Machine-learning estimates, not calculations

- Al(111)/Ca4P2O(001) interface: ML-predicted r2SCAN+rVV10 (remark: this method failed a lab check: work of separation) work per unit area to separate the interface into two free surfaces 1.09 J m⁻²
- ZnSnO3(11-20)/SrTa2O6(100) interface: ML-predicted r2SCAN+rVV10 work per unit area to separate the interface into two free surfaces 1.57 J m⁻²
- AcH2(111)/AlSb(111)A interface: ML-predicted r2SCAN+rVV10 (remark: this method failed a lab check: work of separation) work per unit area to separate the interface into two free surfaces 1.5 J m⁻²
- P63/mmc Ti3SiC2(10-12) on P63/mmc GaS(0001): ML-predicted r2SCAN+rVV10 (remark: this method failed a lab check: work of separation) work per unit area to separate the interface into two free surfaces 0.62 J m⁻²
- CuAu3(100)/HfRu(100) interface: ML-predicted r2SCAN+rVV10 work per unit area to separate the interface into two free surfaces 4.09 J m⁻²
- NiTe2(0001)/CuGaSe2(101) interface: ML-predicted r2SCAN+rVV10 (remark: this method failed a lab check: work of separation) work per unit area to separate the interface into two free surfaces 0.41 J m⁻²
- Sn(100)/Ba2ZnAs2(010) interface: ML-predicted r2SCAN+rVV10 (remark: this method failed a lab check: work of separation) work per unit area to separate the interface into two free surfaces 0.92 J m⁻²
- TbHg(100)/Pt(111) interface: ML-predicted r2SCAN+rVV10 work per unit area to separate the interface into two free surfaces 4.76 J m⁻²
- Rh(001) deposited on CaF2(110): ML-predicted r2SCAN+rVV10 (remark: this method failed a lab check: a work of adhesion's change between two substrates) reversible work per unit area to separate the interface into two free surfaces 0.72 J m⁻²
- CoSi(100)/Ni(111) interface: ML-predicted r2SCAN+rVV10 work per unit area to separate the interface into two free surfaces 3.85 J m⁻²
- ScGe(010)/TbHg(110) interface: ML-predicted r2SCAN+rVV10 work per unit area to separate the interface into two free surfaces 1.88 J m⁻²
- I4/mcm CuAl2(101) on Fm-3m KH(100): ML-predicted r2SCAN+rVV10 (remark: this method failed a lab check: work of separation) work per unit area to separate the interface into two free surfaces 0.69 J m⁻²
- Nb(100)/MgPd(110) interface: ML-predicted r2SCAN+rVV10 work per unit area to separate the interface into two free surfaces 2.94 J m⁻²
- ZnGeN2(100)/SnSe2(0001) interface: ML-predicted r2SCAN+rVV10 work per unit area to separate the interface into two free surfaces 0.57 J m⁻²
- R-3m Ba3Nb2O8(01-12) on F-43m CdS(110): ML-predicted r2SCAN+rVV10 work per unit area to separate the interface into two free surfaces 0.94 J m⁻²
- Cu3Au(111) deposited on YF3(001): ML-predicted r2SCAN+rVV10 (remark: this method failed a lab check: a work of adhesion's change between two substrates) reversible work per unit area to separate the interface into two free surfaces 0.65 J m⁻²
- I4/m Ba2CaWO6(001) on I-4 ZnAl2Te4(100): ML-predicted r2SCAN+rVV10 work per unit area to separate the interface into two free surfaces 0.38 J m⁻²
- BaI2(001)/Nd2O2Se(0001) interface: ML-predicted r2SCAN+rVV10 work per unit area to separate the interface into two free surfaces 0.43 J m⁻²
- K(110) deposited on TiC(001): ML-predicted r2SCAN+rVV10 (remark: this method has passed no lab check, and failed one on pairs that react) reversible work per unit area to separate the interface into two free surfaces 0.66 J m⁻²
- PrCd(100)/MgO2H2(0001) interface: ML-predicted r2SCAN+rVV10 (remark: this method failed a lab check: work of separation) work per unit area to separate the interface into two free surfaces 0.57 J m⁻²
- NiSb(10-10)/PdCoO2(01-12) interface: ML-predicted r2SCAN+rVV10 work per unit area to separate the interface into two free surfaces 1.13 J m⁻²
- SiC(110) [F-43m]/YFeO3(100) interface: ML-predicted r2SCAN+rVV10 work per unit area to separate the interface into two free surfaces 3.51 J m⁻²
- MoP(0001)/TiN(100) interface: ML-predicted r2SCAN+rVV10 work per unit area to separate the interface into two free surfaces 3.17 J m⁻²
- Ba2ZnBi2(011)/ZnCl2(010) interface: ML-predicted r2SCAN+rVV10 work per unit area to separate the interface into two free surfaces 0.92 J m⁻²
- Fm-3m ThGe(100) on Pm-3m BaNbO3(110): ML-predicted r2SCAN+rVV10 work per unit area to separate the interface into two free surfaces 1.72 J m⁻²
- Pt3Si(11-1)/YPtSb(100) interface: ML-predicted r2SCAN+rVV10 (remark: this method failed a lab check: work of separation) work per unit area to separate the interface into two free surfaces 2.61 J m⁻²
- Cmcm CaAg(001) on P6/mmm ScB2(11-20): ML-predicted r2SCAN+rVV10 work per unit area to separate the interface into two free surfaces 2.36 J m⁻²
- R-3m CaGa2As2(10-14) on R-3m Ba2PCl(0001): ML-predicted r2SCAN+rVV10 work per unit area to separate the interface into two free surfaces 0.46 J m⁻²
- TaB(010)/Se(10-10) interface: ML-predicted r2SCAN+rVV10 (remark: this method failed a lab check: work of separation) work per unit area to separate the interface into two free surfaces 3.7 J m⁻²
- hexagonal C(0001)/ZnO(10-10) interface: ML-predicted r2SCAN+rVV10 (remark: this method failed a lab check: work of separation) work per unit area to separate the interface into two free surfaces 0.38 J m⁻²
- rhombohedral CuAlO2(01-12)/Ge3N4(10-10) interface: ML-predicted r2SCAN+rVV10 work per unit area to separate the interface into two free surfaces 1.39 J m⁻²
- Ru(0001) deposited on RhSi(110): ML-predicted r2SCAN+rVV10 (remark: this method has passed no lab check, and failed one on pairs that react) reversible work per unit area to separate the interface into two free surfaces 4.09 J m⁻²